ML-r2SCAN predicts that a (1 0 7)-oriented surface of tetragonal Ca$_{2}$Au$_{6}$As$_{5}$ (space group I4/mmm) has a workfunction of 4.49 eV.
ML-r²SCAN+rVV10 with HSE06 band edges gives Pm-3m TbMg(111) on Fm-3m Mg2Sn(111) (remark: this method failed a lab check; 4f levels left out) an electron injection barrier of -0.07 eV.
ML-r2SCAN predicts that the (11-1) surface of Hf2ON2 (space group P2/c) (from the bulk band edges) has an ionization potential (IP) of 5.55 eV.
ML-r2SCAN predicts that monoclinic Y$_{6}$Mn$_{3}$Al$_{3}$B$_{2}$Pt$_{6}$ (space group P2) has a predicted bandgap of 0.00 eV.
ML-r2SCAN predicts that the Ca–Ti antisite pair in triclinic Ca$_{5}$Ti$_{2}$N$_{6}$ (space group P$\bar{1}$) (charge: 0) has a formation energy of a close antisite pair of 2.72 eV.
ML-r2SCAN gives tetragonal Y$_{7}$IrV$_{8}$O$_{32}$ (space group I$\bar{4}$) a directionally averaged lattice thermal conductivity κ$_{l}$ at 300 K for a monoisotopic composition (Peierls–Boltzmann equation, r2SCAN) of 3.7 W m-1 K-1.
ML-r²SCAN with HSE06 band edges gives Zr vacancy in Ca2Zr7O16 (space group R-3) (in the growth that favours it most) (remark: further charges may be stable) a midgap formation energy of 2.39 eV.
ML-r²SCAN+rVV10 with HSE06 band edges predicts that monolayer PtTe2 on HfN(100) (remark: this method failed a lab check) has an electron injection barrier of 0.69 eV.
an ML model of the study of a defect (r²SCAN, against HSE06's band edges) gives $\mathrm{H_{i}}$ in orthorhombic ordered Hg$_{0.75}$Cd$_{0.25}$Se (space group Pmn2$_{1}$) (remark: further charges may be stable) a defect formation enthalpy at mid-gap E$_{F}$ under the growth conditions most favourable to the defect of 0.65 eV.
ML-r²SCAN+rVV10 predicts that monoclinic YS$_{3}$ (space group Cm) (remark: without LO-TO splitting) has a highest-frequency Γ mode without LO–TO splitting of 555 cm⁻¹.
ML-r2SCAN gives a (1 1 2)-oriented surface of tetragonal LaIr$_{2}$B$_{2}$C (space group I4/mmm) a workfunction of 4.01 eV.
ML-r²SCAN+rVV10 with HSE06 band edges gives P63/mmc PdTe(10-10) on Fmmm Rb2P3(011) (remark: this method failed a lab check) an electron injection barrier of 1.23 eV.
ML-r2SCAN predicts that Sn in Cu at 500 K has a Gibbs energy of GB segregation of -0.62 eV.
ML-r²SCAN with HSE06 band edges predicts that Sr on Cd's site in Sr2CdO3 (space group Pnma) (remark: further charges may be stable) has an ε(+/0) − E$_{v}$ of 0.40 eV.
ML-r²SCAN+rVV10 with HSE06 band edges gives a film of TiC (100) [Fm$\bar{3}$m] on ThOS (001) [P4/nmm] (remark: this method failed a lab check) an electron injection barrier of 0.00 eV.
ML-r2SCAN gives triclinic Ca$_{2}$Ge$_{2}$O$_{6}$(O$_{2}$) (space group P$\bar{1}$) a shear modulus of 44.2 GPa.
ML-DD-RSH-CAM with spin-orbit coupling gives orthorhombic SiBO$_{2}$N (space group Pnma) a predicted bandgap of 8.65 eV.
ML-r²SCAN+rVV10 predicts that amorphous Si79Y21 oxide (remark: a learned potential made the glass) has a density of 2.88 g/cc.
ML-r2SCAN gives BeTe (001) contacted by Fe an interfacial energy per unit area (γ$_{int}$) of 3.55 J/m².
ML-r²SCAN, quasi-harmonic to first order gives rhombohedral Ta$_{15}$Be$_{2}$Ir$_{3}$N$_{5}$ (space group R$\bar{3}$m) a mean linear thermal expansion coefficient at 300 K from r2SCAN of 5.6 ×10⁻⁶ K⁻¹.
an ML model of the study of a defect (r²SCAN, against HSE06's band edges, with one trapped carrier's self-interaction removed) predicts that $\mathrm{Rh_{i}}$ in orthorhombic Y$_{3}$BS$_{6}$ (space group Cmc2$_{1}$) (remark: further charges may be stable) has a defect formation enthalpy at mid-gap E$_{F}$ under the growth conditions most favourable to the defect of 2.38 eV.
ML-r2SCAN gives CaMgYNbO6 (space group Pc) a predicted bandgap of 4.31 eV.
ML-r²SCAN+rVV10 gives a (20$\bar{2}$3)-oriented surface of hexagonal Mo (space group P6$_{3}$/mmc) a workfunction of 4.25 eV.
ML-r²SCAN+rVV10 gives monoclinic ZnGaSe$_{2}$ (space group Pm) a shear modulus of 22.5 GPa.